the amorphous SiO2/HfO2 interface modified by an oxide layer of 75 at.% Li and 25 at.% Sr on a cation basis was studied in ML-r2SCAN (remark: a learned potential made the glass; this method failed a lab check; the HfO2 is largely crystalline), where its threshold voltage shift ΔVth equals -0.965 V.

amorphous SiO2/HfO2 with an oxide layer of 50% Sn and 50% W, at 10.9×10¹⁴ cations/cm² was studied in ML-r2SCAN (remark: a learned potential made the glass; this method failed a lab check; the HfO2 is largely crystalline), where its threshold voltage shift ΔVth equals -0.218 V.

Within ML-r2SCAN, the amorphous SiO2/HfO2 interface modified by an oxide layer of 75 at.% Ra and 25 at.% Mg on a cation basis (remark: a learned potential made the glass; this method failed a lab check; the HfO2 is largely crystalline) is found to have a threshold voltage shift ΔVth of -0.997 V.

Within ML-r2SCAN, the amorphous SiO2/HfO2 interface modified by an oxide layer of 50 at.% Al and 50 at.% Mg on a cation basis (remark: a learned potential made the glass; this method failed a lab check; the HfO2 is largely crystalline) is found to have a threshold voltage shift ΔVth of -0.129 V.

the amorphous SiO2/HfO2 interface modified by an oxide layer of 75 at.% Be and 25 at.% Lu on a cation basis was studied in ML-r2SCAN (remark: a learned potential made the glass; this method failed a lab check; the HfO2 is largely crystalline), where its threshold voltage shift ΔVth equals -0.034 V.

Within ML-r2SCAN, the amorphous SiO2/HfO2 interface modified by an oxide layer of 75 at.% Th and 25 at.% W on a cation basis (remark: a learned potential made the glass; this method failed a lab check; the HfO2 is largely crystalline) is found to have a threshold voltage shift ΔVth of -0.311 V.

amorphous SiO2/HfO2 with an oxide layer of 75% Ca and 25% Nd was studied in ML-r2SCAN (remark: a learned potential made the glass; this method failed a lab check; the HfO2 is largely crystalline), where its threshold voltage shift ΔVth equals -0.815 V.

the amorphous SiO2/HfO2 interface modified by an oxide layer of 50 at.% B and 50 at.% V on a cation basis was studied in ML-r2SCAN (remark: a learned potential made the glass; this method failed a lab check; the HfO2 is largely crystalline), where its threshold voltage shift ΔVth equals -0.195 V.

Within ML-r2SCAN, the amorphous SiO2/HfO2 interface modified by an oxide layer of 75 at.% Ac and 25 at.% Te on a cation basis (remark: a learned potential made the glass; this method failed a lab check; the HfO2 is largely crystalline) is found to have a threshold voltage shift ΔVth of -0.653 V.

the amorphous SiO2/HfO2 interface modified by an oxide layer of 75 at.% Al and 25 at.% Pa on a cation basis was studied in ML-r2SCAN (remark: a learned potential made the glass; this method failed a lab check; the HfO2 is largely crystalline), where its threshold voltage shift ΔVth equals 0.114 V.

amorphous SiO2/HfO2 with an oxide layer of 75% Lu and 25% La was studied in ML-r2SCAN (remark: a learned potential made the glass; this method failed a lab check; the HfO2 is largely crystalline), where its threshold voltage shift ΔVth equals -0.348 V.

the amorphous SiO2/HfO2 interface modified by an oxide layer of 75 at.% Sc and 25 at.% Pm on a cation basis was studied in ML-r2SCAN (remark: a learned potential made the glass; this method failed a lab check; the HfO2 is largely crystalline), where its threshold voltage shift ΔVth equals -0.244 V.